{"formula": "amorphous 41.8La2O3·58.2SiO2", "xc": "ML-r²SCAN", "remark": "a learned potential made the glass", "energy of formation per atom [eV per atom]": -3.4}
{"formula": "ordered ZnSe0.8S0.2", "sg": "R3m", "case": "Li(Zn) center, growth conditions giving the lowest defect formation energy", "xc": "ML-r2SCAN with HSE06 band edges", "remark": "further charges may be stable", "defect formation energy at mid-gap [eV]": -0.2}
{"formula": "amorphous 59.5Al2O3·20.7Ta2O5·19.8SiO2", "xc": "an ML model of a learned potential", "mass density [g cm⁻³]": 4.2}
{"formula": "calcium thiocyanate (Ca(SCN)2)", "sg": "C2/c", "case": "(100) surface, from the bulk band edges", "xc": "ML-HSE06", "E_vac − E_VBM [eV]": 7.3}
{"formula": "Pd5Pt4(112) surface", "sg": "I4/mmm", "xc": "an ML model of the study of adsorption in HSE06 (starting from r2SCAN's structures)", "adsorption energy E_ads of Cl at the HSE06 level [eV]": -0.8}
{"formula": "film of TiFe on 4H-SiC(0001)", "xc": "ML-r²SCAN", "interfacial energy [J/m^2]": 2.1}
{"formula": "Au2SeS4", "sg": "P21/m", "xc": "ML-r²SCAN", "electronic dielectric constant": 10}
{"formula": "K3GaI4", "sg": "Cmmm", "xc": "ML-r2SCAN+rVV10", "hole eff. mass [m₀]": 3.2}
{"formula": "Na3Al2As3(130) surface", "sg": "Cmcm", "xc": "ML-r²SCAN", "E_vac − E_VBM [eV]": 3.9}
{"formula": "AlHf8Ge4Te8", "sg": "P21212", "xc": "ML-r²SCAN", "predicted band-gap energy [eV]": 0.0}
{"formula": "β-Al0.5Ga1.5O3/β-Al0.5In0.25Ga1.25O3 on β-Al0.75Ga1.25O3(001)", "xc": "an ML model of a dielectric-dependent hybrid + spin-orbit coupling", "remark": "this method failed a lab check", "conduction band step from the first layer to the second layer [eV]": -0.3}
{"formula": "Zr6In2Ag5Au5O6", "sg": "Immm", "xc": "ML-r²SCAN", "plasma frequency [eV]": 3.3}
{"formula": "PbCrWO6", "sg": "P-31c", "xc": "ML-r2SCAN+U", "remark": "without LO-TO splitting", "top zone-centre optical mode [1/cm]": 795}
{"formula": "WBe5", "sg": "P-1", "case": "(10-1) surface", "xc": "ML-r²SCAN", "surface energy σ [J/m^2]": 2.6}
{"formula": "Bi3AlO6", "sg": "P21", "xc": "ML-HSE06", "predicted band-gap energy [eV]": 3.7}
{"formula": "BaGa2SiS6(11-1) surface", "sg": "P1", "xc": "ML-r²SCAN", "surface energy σ [J/m^2]": 0.5}